Surrogate-model predictions

monoclinic HfO2 (space group P21/c), Fe substituting for Hf next to a Fe atom occupying a Hf site by ML-predicted HSE06 -> binding energy (positive if they attract) (Fe_Hf(+1) + Fe_Hf(+1) → Fe_Hf–Fe_Hf(+2)) -0.13 eV
β-Ga2O3, nearest-neighbor pair of the gallium vacancy and yttrium substituting for gallium by ML-estimated HSE06 -> Fermi-level-dependent binding energy at mid-gap 0.44 eV